Formula	Space group	System	Theory	Result
ZrMn2Mo7W14	F222	-	ML-r2SCAN meta-GGA	elastic stiffness C12 173 GPa
MgAl2S4	No. 1	T = 300 K	ML-r2SCAN meta-GGA	lattice thermal conductivity κL for 100 nm grains 5.2 W/(m·K)
W6Ir6Ge	Fd-3m	-	ML-r2SCAN meta-GGA	resistivity–mean free path product (ρλ) 20.0 ×10⁻¹⁶ Ω m²
Zr5W2Re5	No. 12	-	ML-r2SCAN meta-GGA	Im(ε) at 633 nm 30.5